Values estimated by a neural network for possibly hypothetical materials (not simulated directly).

AlGeMoO6 (C2), at 300 K
functional: ML-r2SCAN+U
phonon thermal conductivity: 17.7 W/mK